tetragonal K₄Sn₃O₁₀ (I4/mmm) / ML-DFT (r2SCAN) / compression modulus: 101 GPa
hexagonal Sc₈Ni₇Ge₈Ir (P6₃/mmc) / ML-DFT-PBEsol / compression modulus: 136 GPa
rhombohedral SrLaAl₄NiIr (R3m) / ML-DFT (r2SCAN) / compression modulus: 72 GPa
tetragonal MnRuOs (P4/nmm) / ML-DFT (r2SCAN) / compression modulus: 248 GPa